According to ML-r2SCAN meta-GGA, AgGe2AsS6 in C2/c has a conduction-band effective mass of 0.82 m0.